Estimates, from a fitted model

ML-estimated lattice parameter [Å]:
K6Zn4C6O19 (#148), 5.600
Co2.02Sc0.98SbO6 (#146), 5.233
Sc3GaO (#221), 4.338
Na4O12Ti3Zr2 (#167), 6.107
Cs2SeI6 (#225), 11.69
CaGa2Si2 (#164), 4.070
RhSi3 (#204), 6.076
NiAlPt2 (#123), 3.729
YGe4Fe (#191), 6.294
RbCdGeO3F (#187), 5.302
Sc3MgN (#221), 4.466
Hg0.94Ba2Cu0.95Li0.05S4.08 (#123), 6.246
Ca17Y16Zn8Pt4O57 (#87), 11.03
SnRu (#221), 3.610
Al20.3Ru1.5Ni0.5 (#227), 9.12
Ca2Mg2Bi (#127), 6.69
LiV2Cu5ClO10 (#147), 8.31
ScNb2S (#194), 3.798
KAlS2 (#194), 7.27
YS2Bi2Te2O4 (#139), 4.075
Sc6CrO12 (#148), 9.04
Eu5Hg3 (#140), 7.65
Ni2As2Se6O9 (P-43m), 7.03
Ni2Sn (#194), 4.341